Machine-learning estimates, not calculations

* TiSi(001) (FeB structure)/Ni(111) interface: surrogate r2SCAN+rVV10 (remark: this method has passed no lab check, and failed one on pairs that react) work of separation 3.85 J/m²
* SnO2(101) with a PdSi(011) overlayer: surrogate r2SCAN+rVV10 (remark: this method failed a lab check: work of separation) work of separation 2.06 J/m²
* KLuS2(10-14) with a Hf5Ge3(10-10) overlayer: surrogate r2SCAN+rVV10 (remark: this method failed a lab check: work of separation) work of separation 1.26 J/m²
* P42/mnm Ti2N(111) on Immm Li2PdO2(001): surrogate r2SCAN+rVV10 (remark: this method failed a lab check: work of separation) work of separation 2.65 J/m²
* K2PtCl4(201) with a ZrS3(001) overlayer: surrogate r2SCAN+rVV10 work of separation 0.18 J/m²
* Ti2GaC(0001) with an YB12(111) overlayer: surrogate r2SCAN+rVV10 work of separation 8.44 J/m²
* PbBrF(001) with a ThRh3(100) overlayer: surrogate r2SCAN+rVV10 (remark: this method failed a lab check: work of separation) work of separation 1.15 J/m²
* Im-3m Nb(110) on Pm-3m KMgF3(100): surrogate r2SCAN+rVV10 (remark: this method failed a lab check: work of separation) work of separation 0.8 J/m²
* ZnGeAs2(100) with an AlP(110) overlayer: surrogate r2SCAN+rVV10 work of separation 1.19 J/m²
* Na2Te(111) with a β-Co(110) overlayer: surrogate r2SCAN+rVV10 (remark: this method failed a lab check: work of separation) work of separation 0.87 J/m²
* GaAs(110) with a Sm2O2Te(103) overlayer: surrogate r2SCAN+rVV10 work of separation 0.62 J/m²
* Na(100) with a NiSi2(110) overlayer: surrogate r2SCAN+rVV10 work of separation 1.29 J/m²
* Fd-3m ZrMo2(111) on R3m InSe(0001): surrogate r2SCAN+rVV10 (remark: this method failed a lab check: work of separation) work of separation 2.09 J/m²
* TiGa3(112) with an YB2(10-11) overlayer: surrogate r2SCAN+rVV10 work of separation 2.41 J/m²
* PbCl2(001) with an Ag2BaS2(0001) overlayer: surrogate r2SCAN+rVV10 work of separation 0.51 J/m²
* Mg(0001) on HfN(110) (rock salt structure): surrogate r2SCAN+rVV10 (remark: this method has passed no lab check, and failed one on pairs that react) work of separation 2.22 J/m²